Machine-learning estimates, not calculations

Crystal; Theory; Remark; Result
Zr₅Te₆(11-20)/magnesium ditelluride (110) stack; estimated r²SCAN+rVV10; this method failed a lab check: work of separation; separation work 1.4 J m-2
Ru₅Si₃(110)/zirconium monogermanide (110) stack; estimated r²SCAN+rVV10; -; separation work 3.6 J m-2
nickel(111)/cubic cadmium selenide (111)A stack; estimated r²SCAN+rVV10; this method failed a lab check: work of separation; separation work 1.7 J m-2
Cmcm ZrGe2(010) on Pnma NiSi(001); estimated r²SCAN+rVV10; -; separation work 2.8 J m-2
HoTl(111)/CaGe₂O₅(010) stack; estimated r²SCAN+rVV10; this method failed a lab check: work of separation; separation work 2.3 J m-2
dimolybdenum boride (101)/Ta₂GaC(0001) stack; estimated r²SCAN+rVV10; -; separation work 5.5 J m-2
Zr₃Ge(100)/Sr₄As₂O(001) stack; estimated r²SCAN+rVV10; this method failed a lab check: work of separation; separation work 1.4 J m-2
cobalt distannide (110)/yttrium orthoferrite (110) stack; estimated r²SCAN+rVV10; this method failed a lab check: work of separation; separation work 1.3 J m-2
yttrium dihydride (110)/bismuth selenide (0001) stack; estimated r²SCAN+rVV10; this method failed a lab check: work of separation; separation work 1.1 J m-2
CuAu(001)/calcium hydride bromide (001) stack; estimated r²SCAN+rVV10; this method failed a lab check: work of separation; separation work 0.4 J m-2
aluminum diboride (0001)/Ti₃B₄(001) stack; estimated r²SCAN+rVV10; -; separation work 4 J m-2
Ba₂ZnN₂(001)/SrCaGe(001) stack; estimated r²SCAN+rVV10; -; separation work 1 J m-2
I-42m V3S(110) on Fm-3m Tl2PtCl6(100); estimated r²SCAN+rVV10; this method failed a lab check: work of separation; separation work 0.9 J m-2
Fm-3m Ir(111) on P4/nmm BaHCl(001); estimated r²SCAN+rVV10; this method failed a lab check: work of separation; separation work 0.7 J m-2
strontium(001)/yttrium tantalate (−111) (M′-fergusonite structure) stack; estimated r²SCAN+rVV10; this method failed a lab check: a work of adhesion's change between two substrates; ideal work of separation (W_sep) 0.9 J m-2
iron platinum (001)/aluminum diboride (10-11) stack; estimated r²SCAN+rVV10; -; separation work 5 J m-2